compound	space group	system	functional	remark	result
MoP4S8	F-43m	S vacancy, in the growth that favours it most	ML-r2SCAN+rVV10 with HSE06 band edges	further charges may be stable	formation energy for EF in the middle of the band gap 0.96 eV
Sn7GeO16	Immm	N on Sn's site, in the growth that favours it most	ML-r2SCAN with HSE06 band edges	further charges may be stable	formation energy for EF in the middle of the band gap 6.62 eV
arsenopyrite-type IrN2	-	interstitial Ga atom (Ga_i)	an ML model of the study of a defect (r2SCAN, against HSE06's band edges)	further charges may be stable	ΔHf of the defect at EF = E_VBM + Eg/2 in its most favorable growth limit 8.26 eV
PdRb2Cs2Te2Cl2	No. 63	interstitial H atom (H_i)	an ML model of the study of a defect (r2SCAN+rVV10, against HSE06's band edges)	further charges may be stable	ΔHf of the defect at EF = E_VBM + Eg/2 in its most favorable growth limit 1.74 eV
In3GaO6	R-3	interstitial Ag	an ML model of the study of a defect (r2SCAN, against HSE06's band edges)	further charges may be stable	ΔHf of the defect at EF = E_VBM + Eg/2 in its most favorable growth limit 2.88 eV
Ag3SbS2O2	No. 31	Sb-on-S antisite (Sb_S), in the growth that favours it most	ML-r2SCAN+rVV10 with HSE06 band edges	further charges may be stable	formation energy for EF in the middle of the band gap 2.39 eV
Cu2O	No. 224	Sn-on-Cu substitution (Sn_Cu), in the growth that favours it most	ML-r2SCAN with HSE06 band edges	further charges may be stable	formation energy for EF in the middle of the band gap 2.14 eV
AlAs	F-43m	As vacancy, in the growth that favours it most	ML-r2SCAN+rVV10 with HSE06 band edges	further charges may be stable	formation energy for EF in the middle of the band gap 3.10 eV
UTl2O4	No. 64	O-on-Tl antisite (O_Tl), in the growth that favours it most	ML-r2SCAN with HSE06 band edges	further charges may be stable	formation energy for EF in the middle of the band gap 1.70 eV
BaHfSi3O9	P-6c2	As on Si's site, in the growth that favours it most	ML-r2SCAN with HSE06 band edges	further charges may be stable	formation energy for EF in the middle of the band gap 1.31 eV
ordered Al0.8Ga0.2Sb	No. 157	Si-on-Al substitution (Si_Al), in the growth that favours it most	ML-r2SCAN+rVV10 with HSE06 band edges	further charges may be stable	formation energy for EF in the middle of the band gap 0.78 eV
ScInZnS4	No. 63	vacant Sc site (Va_Sc), in the growth that favours it most	ML-r2SCAN with HSE06 band edges	further charges may be stable	formation energy for EF in the middle of the band gap 2.16 eV
Os2Si3	No. 60	As-on-Si substitution (As_Si), in the growth that favours it most	ML-r2SCAN with HSE06 band edges	further charges may be stable	formation energy for EF in the middle of the band gap 0.51 eV
Sb16Te21S3	P-1	S vacancy, in the growth that favours it most	ML-r2SCAN+rVV10 with HSE06 band edges	further charges may be stable	formation energy for EF in the middle of the band gap 0.82 eV
AlSc2N3	P-3m1	Au on Al's site, in the growth that favours it most	ML-r2SCAN with HSE06 band edges	further charges may be stable	formation energy for EF in the middle of the band gap 5.00 eV
ordered Zn0.4Hg0.6Se	No. 119	Hg-on-Se antisite (Hg_Se), in the growth that favours it most	ML-r2SCAN+rVV10 with HSE06 band edges	further charges may be stable	formation energy for EF in the middle of the band gap 0.58 eV